Surrogate-model predictions

bulk 2H-moly disulfide, W_{i} diffusion, charge state 0; estimated r2SCAN meta-GGA; migration barrier: 1.47 eV
hexagonal boron nitride, Nb–C complex (NbB–CN); ML-HSE06 hybrid DFT; binding energy (positive if they attract) (Fermi level at the conduction band's bottom): 0.03 eV
gallium mononitride (GaN), Co–C complex (Co_{i}–C_{N}); ML-estimated HSE06 hybrid DFT (remark: shallow levels aren't counted); transition level above valence band (+1/0): 2.11 eV
hafnium(IV) oxide (HfO2) (Pca21, orthorhombic), F–C complex (FO–CHf); ML-predicted HSE06 hybrid DFT; binding energy (positive if they attract) (between neutral defects): 2.2 eV
indium monophosphide (InP), S–Cu complex (SP–CuIn); ML-HSE06 hybrid DFT; binding energy (positive if they attract) (Cu_In(-1) + S_P(+1) → Cu_In–S_P(0)): 0.62 eV
bixbyite diindium trioxide, Zn–Ga complex (ZnIn–GaO); ML-estimated HSE06 hybrid DFT (remark: shallow levels aren't counted); transition level above valence band (+2/0): 2.46 eV
aluminium nitride (AlN), I–vacancy pair moving on the N sublattice, charge state +3; ML-predicted r2SCAN meta-GGA; migration barrier: 4.58 eV
alpha-Al2O3 (R-3c), C on Al's site next to Ta on Al's site; ML-HSE06 hybrid DFT; binding energy (positive if they attract) (between neutral defects): 3.33 eV